Surrogate-model predictions for real and hypothetical materials:

Calculations on a silicon-site vacancy in O6SiSrTe (space group P312) with ML-r2SCAN with HSE06 band edges (remark: further charges may be stable) yield a transition level above valence band (+1/0) of 1.78 eV.